Estimates from a network trained on simulations for materials that may not exist (not simulated directly).

Calculations on F in Al at 700 K with ML-r2SCAN yield a Gibbs free energy of grain boundary segregation of -0.74 eV.
Calculations on Cu alloyed with H (T = 700 K) with ML-r2SCAN yield a Gibbs free energy of grain boundary segregation of -0.20 eV.
Calculations on Au in Cu at 900 K with ML-r2SCAN yield a Gibbs free energy of grain boundary segregation of -0.32 eV.
Calculations on Rh dissolved in Co (hcp) at 700 K with ML-r2SCAN yield a Gibbs free energy of grain boundary segregation of -0.18 eV.